Learned estimates of DFT results for real and hypothetical materials

Y2(CN2)3 (R-3c), Ga on Y's site by ML-DD-RSH-CAM (remark: further charges may be stable) -> (0/+1) level relative to the valence band maximum 1.26 eV
monoclinic As2Ba6SSe (P21/c, #14) by ML-r2SCAN+rVV10 (remark: without LO-TO splitting) -> top zone-centre optical mode 194 1/cm
germanium-silicon-arsenic-selenium glass (6 at.% Ge, 5 at.% Si, 11 at.% As and 78 at.% Se) by an ML model of a learned potential -> ρ 3.94 g/cm³
tetragonal SbSrZr (P4/nmm, #129) by ML-r2SCAN+rVV10 -> plasma frequency ωp 2.42 eV